Surrogate-model predictions

At the ML-predicted HSE06 level, a nearest-neighbor pair of a Na interstitial and a Be atom at an interstitial site in h-BN [P63/mmc] shows a binding energy with the Fermi level at the valence band's top of -1.62 eV. At the estimated HSE06 level, a nearest-neighbor pair of interstitial hydrogen and yttrium replacing a gallium atom in wurtzite GaN shows a stabilization energy of the pair in Y_Ga(0) + H_i(+1) → Y_Ga–H_i(+1) of 0.54 eV. At the ML-HSE06 level, Ga on Sn's site next to Sc on Sn's site in rutile SnO2 shows a complex binding energy, Ga_Sn(-1) + Sc_Sn(0) → Ga_Sn–Sc_Sn(-1) of 0.43 eV. At the ML-estimated HSE06 level, Be occupying one Si site immediately neighbouring one Ge atom in place of a host Si atom in silicon shows a Fermi-level-dependent binding energy at mid-gap of -0.01 eV.